Task: estimate the ML model of a dielectric-dependent hybrid+SOC result for La0.5Y0.5Al0.5In0.5O3/LaAlO3 on La0.5Y0.5Ga0.75In0.25O3(001) (remark: this method failed a lab check).
Answer: electron barrier from the first layer into the second -0.71 eV